ML estimates (not calculations).

ML-r2SCAN run on KNaCu2TeS [Pmmn] finished: mean linear thermal expansion at 300 K = 26 ppm/K
ML-r2SCAN run on CuAl2Sc7O15 [P2], (Sc_Cu + Cu_Sc) defect complex, charge: 0 finished: energy to exchange two nearby atoms = 0.2 eV
ML-r²SCAN+rVV10 with HSE06 band edges run on half-Heusler LiAlSi (110)/trigonal SrMg2As2 (10-11) interface finished: valence offset (film less substrate) = 0.9 eV
ML-DD-RSH-CAM run on ZnSrAsF [P4/nmm], point defect C_As (remark: further charges may be stable) finished: transition level above valence band (0/-1) = 0.6 eV
ML-r²SCAN+rVV10 run on NO2AlF4 [P21/c] finished: hole mass = 18 m_e
ML-r²SCAN+rVV10 run on C10H16Cl2N2O4 [P-1] finished: shear modulus = 6 GPa
ML-r2SCAN run on Co2SrS3 [P41212] finished: formation energy = -1.0 eV/atom
ML-r2SCAN run on Ir [Fm-3m], dilute-limit Y incorporation finished: heat of solution from its element = -0.7 eV
ML-r2SCAN run on CuEu3Ca2Ge3C6 [P4/nmm] finished: bulk modulus = 78 GPa
ML-HSE06 run on CeRb2TeO6 [Fm-3m], point defect C_O (remark: further charges may be stable) finished: transition level above valence band (0/-1) = 2.9 eV
ML-r2SCAN run on CdSmB5O10 [P21/c], at 300 K finished: isotopically pure lattice thermal conductivity = 4 W/(m K)
ML-r²SCAN+rVV10 run on amorphous WInBiOx (W:In:Bi = 48:31:21) (remark: a learned potential made the glass) finished: formation energy = -2.0 eV/atom
ML-r²SCAN+rVV10 run on K(110) on Sc2Si2O7(110) (thortveitite structure) (remark: this method failed a lab check) finished: work of separation = 0.4 J/m²
ML-r²SCAN+rVV10 run on rhombohedral NiTiO3 (0001) covered by cubic Fe (100) (remark: this method failed a lab check) finished: work of separation = 2.1 J/m²
ML-r²SCAN+U run on WSc2O6 [P2/c], at 300 K finished: isotopically pure lattice thermal conductivity = 6 W/(m K)
ML-r²SCAN+rVV10 run on ML BiOBr/Sn (101) interface finished: unrelaxed work of separation = 0.3 J/m²